Estimates, from a fitted model

# ML-estimated band gap E_g [eV]; ML-estimated coefficient of thermal conductivity [W/(m K)]
K₀.₇₅Rb₀.₂₅NaMg₂F₆: 10.65 3.1
Li₇TaGe₂Se₂O₁₆: 4.74 1.9
Ge₀.₀₃Si₂.₉₇N₄: 5.24 51
MgZr₃Tl₆Pb₃S₁₃: 1.62 0.59
Nd₀.₆Eu₁.₄MoO₆: 3.38 3.4
Ag2(H4TeO6)(H6TeO6)·2H2O: 3.35 1.0
Zr(TeO4)2: 3.45 5.6
Y₄Ti(SO)₄: 0.98 2.0
Ag₂Hg₇As₈I₆: 1.39 0.46
Na₂SnTeO₄: 2.86 2.1
Rb2Ge2O5: 4.99 2.1
InAg3As2S7: 1.92 0.37
Mn₄P₆OS₁₂: 2.56 3.2
Ca₂B₄H₂O₉: 6.83 3.3
Li₂MnAsP₅O₁₆: 4.59 2.0
MgAg₂SnS₄: 2.17 0.9
Sc₀.₁AgBi₁.₉I₇: 1.65 0.28
CdNaAlS₃: 3.39 1.5
RbBiTe2: 0.58 0.68
K2Cd3Ge2S8: 2.91 1.0
TiCo0.41Ni0.59O3: 2.27 3.5
SrEu2Te4: 0.98 1.0
Sr₂Cu₂ZrO₅: 2.82 2.1
Hf₀.₃Nb₁.₇N₃.₀₃O₀.₁₂: 1.44 5.4